Ba₂InF₇ (Pca2₁) by ML-r²SCAN → hole eff. mass 21.5 m0
RbNaReH₉ (Pnma) by ML-r²SCAN → hole eff. mass 8.3 m0